Ti3Zn5 (Pmmm, orthorhombic), (001) slab / ML-r2SCAN / surface energy per unit area: 1.69 J m⁻²
Ge2ON2 (100) [Cmc2_1]/ZrO2 (100) [P4_2/nmc] interface / ML-r2SCAN+rVV10 with HSE06 band edges / valence band lineup (Ge2ON2 measured from ZrO2): 0.52 eV
melt-quenched amorphous tantalum lanthanum oxide (La/(Ta+La) = 0.49) / ML-r2SCAN with HSE06's shift (remark: a learned potential made the glass; this method failed a lab check) / predicted band gap energy by the Tauc method: 5.08 eV
Ta8Ti2Mn5FeCo (Immm, orthorhombic) / ML-r2SCAN / E_f: -0.13 eV/atom
LaMg3N3 (P6_3/mmc, hexagonal), migration of the La vacancy, ion charge: 3, path: the easiest / ML-r2SCAN on a learned potential's paths / migration energy: 2.08 eV
La2Pt3As5 (Ibam, orthorhombic) / ML-r2SCAN / plasma energy: 2.71 eV
magnesium cyanamide (R-3m, rhombohedral), missing N atom (v_N) / ML-r2SCAN with HSE06 band edges (remark: further charges may be stable) / (0/-) level relative to the valence band maximum: 4.44 eV
Mn2WGe (Fm-3m, cubic) / ML-r2SCAN / plasma energy: 2.93 eV
Na2Si2Se5 (Pna2_1, orthorhombic) / ML-r2SCAN / clamped-ion permittivity ε_∞ computed with the r2SCAN functional: 4.66
IrVO4 (Cmmm, orthorhombic), (010) slab / ML-r2SCAN / WF: 6.00 eV
HfTaCN (P63mc) / ML-r2SCAN / E_f: -1.29 eV/atom
Zn2SnSiSb4 (I-4, tetragonal) / ML-r2SCAN / bulk elastic modulus: 51.5 GPa